Estimates from a network trained on simulations for materials that may not exist (not simulated directly)

Calculations on the InxGa1−xAs (x = 0.875)/In0.875Ga0.125As0.5625P0.4375 heterojunction on a (110) InP substrate with ML-HSE06 with spin–orbit coupling (remark: this method failed a lab check) yield a conduction band offset ΔEc (positive if lower in In0.875Ga0.125As) of 0.2 eV.
Calculations on AgNiS2 (space group R-3m) with ML-DFT (r2SCAN) yield a bulk modulus B0 of 86 GPa.
With ML-HSE06 with spin–orbit coupling, we obtain for the Al0.625Ga0.375As0.3125P0.6875/In0.125Al0.625Ga0.25As0.5Sb0.5 heterojunction on a (110) InP substrate (remark: this method failed a lab check) a conduction band offset ΔEc (positive if lower in Al0.625Ga0.375As0.3125P0.6875) of 0.5 eV.
With ML-DFT (r2SCAN), we obtain for ScAl4Ir3Rh2 (space group I-42m) a bulk modulus B0 of 206 GPa.
Calculations on non-crystalline S-V-Ga-Ge (30 at.% V, 13 at.% Ga and 12 at.% Ge, balance S) with ML-r2SCAN+D3 (remark: a learned potential made the glass) yield an estimated Eg (without band tails) of 1.9 eV.
With ML-r2SCAN with HSE06 band edges, we obtain for selenium on the nitrogen site in BeSiN2 (space group Pna21) (under the most favorable growth conditions for the defect) (remark: further charges may be stable) a formation energy for EF in the middle of the band gap of 4.2 eV.
Calculations on the (11-22) face of BaNaSr3Te3As4 (space group P-3) with ML-r2SCAN+rVV10 yield a surface formation energy of 0.5 J/m².
Calculations on Co5AlSi2 (space group Immm) with ML-DFT (r2SCAN) yield a formation energy from the elements of -0.3 eV/atom.
With ML-DFT (r2SCAN), we obtain for a neutral silicon vacancy in Li2Rh3Si5 (space group Ibam) (Si-rich limit) an E_f of 1.3 eV.
Calculations on LaOs2 on Ga2AsP(110) with ML-r2SCAN with HSE06 band edges (remark: this method failed a lab check) yield an Ec − EF at the interface of 1.0 eV.
With ML-r2SCAN+rVV10 with HSE06 band edges, we obtain for I41md NbAs(001) on I-43d Sc4C3(110), fit 2 (remark: this method failed a lab check) an Ec − EF at the interface of 0.7 eV.
With ML-DFT (r2SCAN), we obtain for the ErZn12/ZnTe(110) metal-semiconductor junction an interface energy of 0.8 J/m².
Calculations on La2HgC2 (space group C2/c) with ML-DFT (r2SCAN) yield a plasma frequency ωp of 2.3 eV.
With ML-DFT (r2SCAN), we obtain for the (10-2) face of Na3Sr3Dy5O12 (space group Pm) a surface formation energy of 1.0 J/m².
With ML-DFT (r2SCAN), we obtain for an amorphous SiO2/HfO2 stack with an oxide layer whose cations are 75% titanium and 25% lanthanum (remark: a learned potential made the glass; this method failed a lab check; the HfO2 is largely crystalline) a Vth shift of -0.22 V.
With ML-r2SCAN with HSE06 band edges, we obtain for the ZrZn2/3C-SiC(110) metal-semiconductor junction (remark: this method failed a lab check) an Ec − EF at the interface of 0.5 eV.
Calculations on Cd6InAgTe5S3 (space group I-42m) with ML-GW (G₀W₀@HSE06) yield an estimated Eg of 1.6 eV.
With ML-r2SCAN+rVV10 with HSE06 band edges, we obtain for cubic YMg(100) on a Ca4Y2O(001) (I4/mmm) substrate (remark: this method failed a lab check) an Ec − EF at the interface of 0.3 eV.
With an ML model of the study of adsorption in HSE06+D4 (starting from r2SCAN+rVV10's structures), we obtain for the (01-18) surface of Zn2Hg8Te5Se5 (space group R3m) an adsorption energy E_ads of CO calculated using HSE06 with the D4 dispersion correction of -0.3 eV.
With ML-HSE06 with spin–orbit coupling, we obtain for the In0.125Ga0.875As0.5625P0.4375/GaAs heterojunction on a (001) GaAs substrate (remark: this method failed a lab check) a valence band offset ΔEv (positive if lower in GaAs) of -0.2 eV.
With ML-DFT (r2SCAN), we obtain for Zr3Sr deposited on a-HfO2 (remark: a learned potential made the glass; this method failed a lab check) a gate electrode EWF of 3.2 eV.
Calculations on C8H22Br2Ge3 (space group R32) with ML-r2SCAN+rVV10 yield an effective mass of holes of 10 m_0.
Calculations on Np2LaGeS5 (space group Cmc21) with ML-hybrid DFT (HSE06) yield an estimated Eg of 0.0 eV.
Calculations on Ca2La2NiTi3O12 (space group P21/c) with ML-DFT (r2SCAN) yield an electron band mass of 1.4 m_0.